Approximate values from a learned model (not first-principles results)

SbSe2 in C2/m, no. 12, As_Se, in the growth regime where the defect forms most readily by ML-r²SCAN+rVV10 with HSE06 band edges (remark: further charges may be stable) → ΔHf (EF = E_VBM + Eg/2) 0.69 eV
Al2AsP in P-4m2, no. 115, Ni_Al by ML-r²SCAN with HSE06 band edges (remark: further charges may be stable) → (0/-) thermodynamic transition level above the valence band edge 0.99 eV
NiBi2 in contact with SiGe(100) by ML-r²SCAN with HSE06 band edges (remark: this method failed a lab check) → n-type SBH 0.75 eV
TiNb2O4 in Cm by ML-r²SCAN+U → modulus of elasticity in shear 94 GPa
a-Zn0.9Ga0.1O1.05 on gallium nitride by ML-r²SCAN with hybrid band edges (remark: a learned potential made the glass; this method failed a lab check) → conduction-band offset ΔEc (Zn0.9Ga0.1O1.05 relative to GaN) -0.58 eV
CdGa4Sb4Se in R3m, no. 160, Ca_Ga by ML-r²SCAN+rVV10 with HSE06 band edges (remark: further charges may be stable) → (0/-) thermodynamic transition level above the valence band edge 0.03 eV
Ca2MgCrN4 in Pmmn, no. 59 by ML-r²SCAN → static k value 15.6
hexagonal CaTa4O11(10-12) with a C49 zirconium disilicide (021) overlayer by ML-r²SCAN+rVV10 (remark: this method failed a lab check) → work of separation per unit area 1.28 J m-2
amorphous Ta–Zr–Si–O (22.5 at.% Ta, 4.7 at.% Zr, 2.4 at.% Si and 70.4 at.% O) by ML-r²SCAN (remark: a learned potential made the glass) → DC dielectric constant 17.4
RbAm3O6 in Cm, (001) surface by ML-RPBE → ΔE_Cl (RPBE) -0.84 eV
HgSbAs in I2_12_12_1, no. 24, (010) surface by ML-r²SCAN → workfunction 4.41 eV
BaSn2 in Imma, (011) surface by ML-r²SCAN → workfunction 2.94 eV
Y2(CuO4)3 in R-3c by ML-r²SCAN+rVV10 → estimated energy band gap 0.00 eV
amorphous Ta38Hf31Pb31 oxynitride with 65% N by ML-r²SCAN with HSE06's shift (remark: a learned potential made the glass; this method failed a lab check) → estimated Tauc optical gap 2.70 eV
Dy2TmFe3O9 in Pnma, no. 62 by ML-r²SCAN+U and HSE06 → ε∞ 4.90
Li5TcN4 in Pmmn, no. 59, Li_N by ML-DD-RSH-CAM (remark: further charges may be stable) → (+/0) thermodynamic transition level above the valence band edge 2.88 eV
rhombohedral KDyS2(0001) with a tetragonal strontium tungstate (001) overlayer by ML-r²SCAN+rVV10 (remark: this method failed a lab check) → work of separation per unit area 0.19 J m-2
cubic hafnium nitride (100)/CuTaO3(110) [C2/m] by ML-r²SCAN+rVV10 with HSE06 band edges (remark: this method failed a lab check) → n-type SBH 0.62 eV
Y4AlSnC2 in Pmmn, no. 59 by ML-r²SCAN → formation enthalpy -0.56 eV/atom
Ba3Mg5Zn6Ir2Au4 in Cm by ML-r²SCAN → B0 54 GPa
MnZrS6 in Pm by ML-r²SCAN+rVV10 (remark: without LO-TO splitting) → highest phonon wavenumber at q = 0 (without LO–TO splitting) 550 cm^-1
hexagonal InGaO3(0001) with a hexagonal cadmium(0001) overlayer, fit 2 by ML-r²SCAN+rVV10 (remark: this method failed a lab check) → work of separation per unit area 0.68 J m-2
Ti4Ga5Sn in P4/nmm, no. 129, Sn–Ti exchange defect, charge: 0 by ML-r²SCAN → ΔE for site exchange of a nearby atom pair 1.69 eV
TlPbI3 in Cmcm, no. 63 by ML-r²SCAN and r²SCAN+rVV10 → ε∞ 6.09